Does anyone have the ML-estimated fundamental gap of Ba3IO5 (I4/mcm) handy?
It's 3.4 eV. Cs2Rb4CdPtBr12 has an ML-estimated band gap that is 2.3 eV.